Estimated by a model fitted to DFT

compound & case & theory & remark & ε(0/-1) referenced to the valence band edge [eV] \\
\hline
polar orthorhombic HfO2 & Si_Hf substitution next to interstitial Mn & ML-predicted HSE06 & shallow levels aren't counted & 4.5 \\